Estimated by a model fitted to DFT

crystal; functional; work of separation [J/m²]
RbHoO2 (10-14) (R-3m) grown on BiAlO3 (11-20) (R3c); surrogate r2SCAN+rVV10; 1.39